We used a machine-learned model to estimate what the named method would give for every value below; these are not calculations or measurements. Some random noise has been added.

The pairing energy for neutral defects (> 0 is attractive) that estimated HSE06 assigns to Mn on Si's site next to Re on Si's site in diamond cubic Si (Fd-3m) is 1.7 eV.
If you need the association energy for neutral defects (energy cost of separating the pair) for the gallium–silicon complex (Ga(Ge)–Si(Ge)) in α-Ge, estimated HSE06 gives about 0.1 eV.
In the estimated HSE06 description of the B2V complex in Ge after capturing an extra Ni atom between lattice sites (remark: all defects neutral), the incremental interstitial binding energy is 3.1 eV.
Estimated HSE06 puts the E<sub>bind</sub> (energy cost of separating the pair) for neutral defects for a complex of an interstitial Pt atom and substitutional Na on the Ge site in zinc-blende Si<sub>0.5</sub>Ge<sub>0.5</sub> (ordered alloy phase) at about 3.2 eV.
Q: What is the estimated HSE06 incremental interstitial binding energy for the defect in diamond-cubic Ge (Fd-3m) made by adding one Pt atom in an interstitial position to a vacant site bordered by one Te in substitutional positions (remark: all defects neutral)? A: 3.6 eV.
Using estimated HSE06, we find that the binding energy Eb (neutral pair from neutral constituents, positive if bound) for a defect pair of chromium at a substitutional site and tin at a substitutional site in diamond cubic Si (Fd-3m, cubic) is 0.5 eV.
